Formula; Space group; System; Functional; Migration energy barrier [eV]
pyrochlore Gd₂Hf₂O₇; -; oxygen vacancy (v_O) diffusion, ion charge: -2, path: the easiest; ML-HSE06 on a learned potential's paths; 0.60
orthorhombic InSbSe₃; Pnma, orthorhombic; indium interstitial migration, ion charge: 3, path: the easiest; ML-HSE06 on a learned potential's paths; 0.52
cubic Mg₂Ni₂₁B₆; Fm3̄m, cubic; magnesium vacancy (v_Mg) diffusion, path: the easiest; ML-r2SCAN on a learned potential's paths; 1.51
tetragonal NaYW₂O₈; I4̄, tetragonal; yttrium interstitial migration, ion charge: 2, path: the easiest; ML-HSE06 on a learned potential's paths; 1.23
LaYO3; Ibca; O migration by the vacancy mechanism, charge: -2, path: the easiest; ML-r2SCAN on a learned potential's paths; 0.80
WCo3; P63/mmc; Co migration by the vacancy mechanism, path: the easiest; ML-r2SCAN on a learned potential's paths; 1.74
tetragonal GeMg₂; P4₂/mnm, tetragonal; magnesium vacancy (v_Mg) diffusion, path: the easiest; ML-r2SCAN on a learned potential's paths; 0.32
Y2SeO2; Immm; Y migration by the vacancy mechanism, charge: 3, path: the easiest; ML-HSE06 on a learned potential's paths; 2.03
olivine-type Mn₂GeSe₄; -; manganese interstitial migration, ion charge: 2, path: the easiest; ML-r2SCAN+rVV10 on a learned potential's paths; 0.82
SrO; Fm-3m; O migration by the vacancy mechanism, charge: -2, path: the easiest; ML-r2SCAN on a learned potential's paths; 1.65
A15 W; -; tungsten vacancy (v_W) diffusion, path: the easiest; ML-r2SCAN on a learned potential's paths; 2.00
Mg3HgS4; I-42m; S migration by the vacancy mechanism, charge: -2, path: the easiest; ML-HSE06 on a learned potential's paths; 1.16
tetragonal CaF₂; P4₂/mnm, tetragonal; fluorine interstitial migration, ion charge: -1, path: the easiest; ML-HSE06 on a learned potential's paths; 0.25
tetragonal CdGeP₂; I4̄2d, tetragonal; cadmium vacancy (v_Cd) diffusion, ion charge: 2, path: the easiest; ML-HSE06 on a learned potential's paths; 0.89
tetragonal ZnAl₂; I4₁/amd, tetragonal; aluminum interstitial migration, path: the easiest; ML-r2SCAN on a learned potential's paths; 0.10
monoclinic SrCrO₄; -; strontium vacancy (v_Sr) diffusion, ion charge: 2, path: the easiest; ML-HSE06 on a learned potential's paths; 1.83